Machine-learning estimates, not calculations

tetragonal Hf3Si2(111)/cubic PtSn2(111) by surrogate r2SCAN+rVV10 => work of separation 2.4 J/m2
hexagonal SrPd5(10-10)/orthorhombic Ag3Sn(100) by surrogate r2SCAN+rVV10 => work of separation 2.82 J/m2
monoclinic HfTe3(001)/cubic Ir(100) by surrogate r2SCAN+rVV10 => work of separation 1.91 J/m2
hexagonal YSi2(10-10)/CsCl-type HoRh(111) by surrogate r2SCAN+rVV10 => work of separation 3.51 J/m2
Pm-3n Nb3Au(110) on Fm-3m VH2(111) by surrogate r2SCAN+rVV10 => work of separation 3.69 J/m2
face-centered cubic Pd(100)/chalcopyrite CuBS2(110) by surrogate r2SCAN+rVV10 (remark: this method failed a lab check: work of separation) => work of separation 1.73 J/m2
interface between RuAl(110) and fluorite-structured CdF2(110) by surrogate r2SCAN+rVV10 (remark: this method failed a lab check: a work of adhesion's change between two substrates) => work of separation 1.57 J/m2
interface between Rh(111) and Si-terminated 312 MAX-structured Ti3SiC2(0001) by surrogate r2SCAN+rVV10 (remark: this method has passed no lab check, and failed one on pairs that react) => work of separation 5.24 J/m2
Pu2C3-type Y2C3(110)/orthorhombic perovskite BaTiO3(010) by surrogate r2SCAN+rVV10 (remark: this method failed a lab check: work of separation) => work of separation 2.01 J/m2
Fe2P-type Pd2Si(10-10)/bct In(101) by surrogate r2SCAN+rVV10 => work of separation 2.05 J/m2
I4/mcm Ni2B(101) on Cmcm SrSn(010) by surrogate r2SCAN+rVV10 => work of separation 1.9 J/m2
cubic ScAs(100)/tetragonal Si3Ge(110) [diamond structure (100)] by surrogate r2SCAN+rVV10 (remark: this method failed a lab check: work of separation) => work of separation 1.62 J/m2
interface between Sn(100) and ζ-Fe2N-structured V2C(110) by surrogate r2SCAN+rVV10 (remark: this method has passed no lab check, and failed one on pairs that react) => work of separation 2.73 J/m2
CsCl-type HoMg(110)/orthorhombic Ti3B4(001) by surrogate r2SCAN+rVV10 => work of separation 2.43 J/m2
F-43m NbFeSb(110) on Pn-3m Cu2O(110) by surrogate r2SCAN+rVV10 => work of separation 2.31 J/m2
tetragonal AuI(001)/monoclinic MnPS3(001) by surrogate r2SCAN+rVV10 => work of separation 0.21 J/m2
trigonal Cs2PtC2(11-20)/orthorhombic SrCO3(101) by surrogate r2SCAN+rVV10 => work of separation 0.6 J/m2
D03 LaMg3(111)/hexagonal Hf(0001) by surrogate r2SCAN+rVV10 => work of separation 2.51 J/m2
tetragonal GeO2(110)/monoclinic SrBiO3(10-1) by surrogate r2SCAN+rVV10 => work of separation 2.04 J/m2
body-centered cubic W(111)/tetragonal Cs2HgO2(101) by surrogate r2SCAN+rVV10 (remark: this method failed a lab check: work of separation) => work of separation 1.3 J/m2
MAX-phase Zr2InN(0001)/cubic CaO(100) by surrogate r2SCAN+rVV10 (remark: this method failed a lab check: work of separation) => work of separation 0.86 J/m2
P6/mmm ZrB2(0001) on P-3m1 CaCd2As2(0001) by surrogate r2SCAN+rVV10 (remark: this method failed a lab check: work of separation) => work of separation 2.29 J/m2
cubic MgPd(110)/hexagonal Nb4AlC3(0001) by surrogate r2SCAN+rVV10 => work of separation 3.27 J/m2
orthorhombic perovskite NaMgF3(001)/cubic SrTiO3(110) by surrogate r2SCAN+rVV10 => work of separation 2.08 J/m2
ζ-Fe2N-type V2C(010)/cubic FeNi3(111) by surrogate r2SCAN+rVV10 => work of separation 4.62 J/m2
NaCl-type TbAs(100)/cubic C(100) by surrogate r2SCAN+rVV10 (remark: this method failed a lab check: work of separation) => work of separation 2.74 J/m2
fcc Cu(111)/orthorhombic Ca2SnO4(010) by surrogate r2SCAN+rVV10 (remark: this method failed a lab check: work of separation) => work of separation 1.4 J/m2
orthorhombic Ag3Sn(001)/palmierite-type Ba3V2O8(0001) by surrogate r2SCAN+rVV10 (remark: this method failed a lab check: work of separation) => work of separation 0.55 J/m2
Pm-3n Mo3Ge(111) on P-3m1 ZrSe2(0001) by surrogate r2SCAN+rVV10 (remark: this method failed a lab check: work of separation) => work of separation 1.64 J/m2
hexagonal Nb4AlC3(0001)/tetragonal Ta2Si(101) by surrogate r2SCAN+rVV10 => work of separation 4.35 J/m2
rhombohedral Sr3P2O8(0001)/rhombohedral Ba2PCl(01-12) by surrogate r2SCAN+rVV10 => work of separation 0.65 J/m2
tetragonal Hf3Si2(110)/orthorhombic Sr2Nb2O7(010) by surrogate r2SCAN+rVV10 (remark: this method failed a lab check: work of separation) => work of separation 2.17 J/m2